compound & symmetry & case & functional & remark & result \\
\hline
melt-quenched amorphous germanium-arsenic-antimony-tellurium (10 at.% Ge, 8 at.% As, 2 at.% Sb and 80 at.% Te) & - & - & ML-DFT (r2SCAN) & a learned potential made the glass & zero-frequency dielectric constant 32 \\
monoclinic tin niobium oxide SnNb$_{4}$O$_{12}$ & C2, no. 5 & Sn–Nb exchange defect, charge: 0 & ML-DFT (r2SCAN) & - & ΔE for site exchange of a nearby atom pair 0.4 eV \\
monoclinic calcium gallium phosphide Ca$_{3}$Ga$_{2}$P$_{4}$(100) slab & C2/c, no. 15 & - & ML-r²SCAN+rVV10 & - & surface energy γ 0.8 J/m^2 \\
Bi4Sn3O12 & Pmc21 & - & ML-DFT (r2SCAN) & - & hole eff. mass 5 mₑ \\
orthorhombic barium platinum silicide Ba$_{2}$PtSi$_{3}$ & Pmm2, no. 25 & - & ML-DFT (r2SCAN) & - & bulk modulus B$_{0}$ 65 GPa \\
tetragonal intermetallic PdCo$_{6}$(107) slab & I4/mmm, no. 139 & - & ML-DFT (r2SCAN) & - & surface energy γ 2.2 J/m^2 \\
MgSn2Al9 & I41/amd & - & ML-DFT (r2SCAN) & - & plasma energy 7.7 eV \\
monolayer ZrS3 on ZrSiTe & - & - & ML-r²SCAN+rVV10 & - & work of separation without relaxation 0.3 J/m^2 \\
CaHfO3/PbSn0.5Ti0.5O3 on LaInO3(001) & - & - & an ML model of a dielectric-dependent hybrid+SOC & this method failed a lab check & ΔE$_{c}$ (PbSn$_{0.5}$Ti$_{0.5}$O$_{3}$ relative to CaHfO$_{3}$) -2.3 eV \\
Sr$_{2}$Nb$_{2}$O$_{7}$ (010) [Cmc2$_{1}$] covered by NbP (001) [I4$_{1}$md] & - & - & ML-r²SCAN+rVV10 & this method failed a lab check & work of separation W$_{sep}$ 1.8 J/m^2 \\
RbH2PO4 & I-42d & - & ML-DFT (r2SCAN) & - & ion-clamped dielectric constant 2.2 \\
orthorhombic intermetallic Ca$_{6}$Pd$_{5}$Ir & Immm, no. 71 & - & ML-DFT (r2SCAN) & - & plasma energy 3.9 eV \\
melt-quenched amorphous germanium-sulfur (56 at.% Ge and 44 at.% S) & - & - & ML-r²SCAN+rVV10 & a learned potential made the glass & Young's modulus of elasticity 43 GPa \\
Cu (111)–PbWO$_{4}$ (001) interface & - & - & ML-r²SCAN+rVV10 with HSE06 band edges & - & Schottky barrier to the conduction band 1.4 eV \\
La7Nb3W4O30 & P-1 & (001) surface & ML-DFT (r2SCAN) & - & VBM depth below vacuum 7.2 eV \\
tetragonal intermetallic TaCu$_{2}$Pt$_{6}$ & P4$_{2}$/mnm, no. 136 & - & ML-DFT (r2SCAN) & - & plasma energy 3.9 eV \\